At the ML-r2SCAN+rVV10 level, amorphous Zn49Ge24Cu19Si8 oxide (remark: a learned potential made the glass) shows a formation energy of -1.73 eV/atom.
At the ML-r2SCAN+rVV10 level, amorphous La96Zr4 oxide (remark: a learned potential made the glass) shows a formation energy of -3.65 eV/atom.